Estimated by a model fitted to DFT

With surrogate r²SCAN+rVV10, we obtain for Bi$_{2}$OS$_{2}$(001)/La$_{2}$Si$_{2}$O$_{7}$(001) a work of separation of 0.53 J/m².

Calculations on Pd(111) on Sn-ended CaSnO3(010) (orthorhombic perovskite structure) with surrogate r²SCAN+rVV10 (remark: this method failed a lab check: a work of adhesion's change between two substrates) yield a work of separation of 1.92 J/m².

With surrogate r²SCAN+rVV10, we obtain for Zr(0001)/TiSb$_{2}$(110) a work of separation of 3.46 J/m².

Calculations on Fd-3m LaRu2(111) on F-43m YPtSb(110) with surrogate r²SCAN+rVV10 (remark: this method failed a lab check: work of separation) yield a work of separation of 2.12 J/m².

With surrogate r²SCAN+rVV10, we obtain for CsPbCl$_{3}$(100)/NaInSe$_{2}$(10-14) a work of separation of 0.46 J/m².

With surrogate r²SCAN+rVV10, we obtain for Pm-3m TbMg(110) on Ama2 Sr2SnS4(100) (remark: this method failed a lab check: work of separation) a work of separation of 1.43 J/m².

With surrogate r²SCAN+rVV10, we obtain for the Rh(001)–Sc$_{2}$Si$_{2}$O$_{7}$(110) interface (remark: this method failed a lab check: a work of adhesion's change between two substrates) a work of separation of 1.24 J/m².

Calculations on VRh$_{3}$(111)/CaI$_{2}$(0001) with surrogate r²SCAN+rVV10 (remark: this method failed a lab check: work of separation) yield a work of separation of 0.41 J/m².

Calculations on PtSb(10-10)/ScAs(100) with surrogate r²SCAN+rVV10 yield a work of separation of 0.68 J/m².

Calculations on Cd(10-11)/Bi(01-12) with surrogate r²SCAN+rVV10 yield a work of separation of 0.86 J/m².

Calculations on CaAg(010)/Li$_{3}$N(11-20) with surrogate r²SCAN+rVV10 (remark: this method failed a lab check: work of separation) yield a work of separation of 1.26 J/m².

With surrogate r²SCAN+rVV10, we obtain for Cmcm Pd3Te2(010) on Pnma Sr2Si(001) (remark: this method failed a lab check: work of separation) a work of separation of 1.69 J/m².